ML estimates for known or invented materials (not first-principles results).

ML-r2SCAN meta-GGA run on a-Si14.5Y11.1La7.1Al4.5O62.9 (remark: a learned potential made the glass) finished: formation energy = -3.40 eV per atom
ML-r2SCAN meta-GGA run on orthorhombic Zr3O (Imma), (121) surface plane finished: work function Φ = 3.57 eV